# Predictions of a model fitted to DFT for materials that may not exist (not simulated directly)

crystal	space group	system	method	remark	result
Ti8AlIn4Co3Ag2	Cmme	-	ML-r²SCAN	-	ε2^inter(3 eV) 17.3
cubic Mn3MoO6	Ia-3	-	ML-r²SCAN+U	-	volume magnetization μ0M 0.960 T
ZrMn2	R-3m	-	ML-r²SCAN	-	total magnetic moment per atom 0.645 Bohr magnetons per atom
monoclinic ScCoSi	Cm	-	ML-r²SCAN	-	spin polarization of the current 15 %
MnZn12Ga3Sn4	F222	-	ML-r²SCAN	-	lowest unscreened intraband plasma energy over electric-field directions 3.87 eV
LiTaO3	R3c	interstitial H, in the growth that favours it most	ML-r²SCAN with HSE06 band edges	further charges may be stable	formation energy (charge -1, Fermi level at VBM) 6.61 eV
CaAgBCl6	P-31c	-	ML-r²SCAN shifted to the HSE06 gap	-	refractive index perpendicular to the c axis at 589 nm 1.79
CdC4As2H4Cl2	C2/m	-	ML-r²SCAN+rVV10	-	band gap pressure coefficient -92 meV/GPa
tetragonal GdBiV2O8	I-4m2	-	ML-r²SCAN	-	highest e31,f under substrate clamping 0.49 C/m2
cubic Sm2W2O7	Fd-3m	-	ML-r²SCAN	-	phonon free energy Fph(1000 K) -250 meV/atom
(HI)(I2)	P21/c	-	ML-r²SCAN with spin–orbit coupling	-	conduction-band spin splitting Δc 0.0 meV
tetragonal Ag7Au8As	I4/mmm	-	ML-r²SCAN	-	ε2^inter(0.75 eV) 75
ClNb(PO4)2	C2/m	-	ML-r²SCAN shifted to the HSE06 gap	-	long-wavelength refractive-index anisotropy 0.162
rhombohedral Rb4BeAs2	R-3m	at 300 K	ML-r²SCAN+rVV10	-	phonon thermal conductivity (κph) 0.88 W/mK
monoclinic Y3Cu2Ge4	C2/m	-	ML-r²SCAN	-	R(650 nm) 50.8 %
Zn3TeSe2	Cc	Mo on Zn's site, in the growth that favours it most	ML-r²SCAN+rVV10 with HSE06 band edges	further charges may be stable	formation energy (charge +1, Fermi level at VBM) 1.33 eV
orthorhombic Sc3Pd3Ga2	Cmcm	-	ML-r²SCAN	-	lowest unscreened intraband plasma energy over electric-field directions 2.37 eV
tetragonal Ag2MgSnTe4	I-4	at 300 K	ML-r²SCAN+rVV10	-	median heat-carrier MFP 48 nm
La(OH)2Br	P21/m	-	ML-r²SCAN	-	energy separation between the two lowest conduction bands 0.15 eV
Ni2P contact to InP(001)	-	-	ML-r²SCAN with HSE06 band edges	this method failed a lab check	EF − Ev at the interface 0.92 eV
trigonal Sc2InGaTeSeO12	P-31c	at 300 K	ML-r²SCAN	-	isochoric heat capacity per unit volume 2.69 MJ/(m³ K)
tetragonal CaMgZn2O4	I-42m	-	ML-r²SCAN	-	band gap pressure coefficient 18 meV/GPa
monoclinic Be2Ge2As3P	C2	-	ML-r²SCAN	-	electron–LO-phonon coupling constant αe 0.103
monoclinic Y4GaCu6Ge6Pd5	P2/m	-	ML-r²SCAN	-	R(650 nm) 55.9 %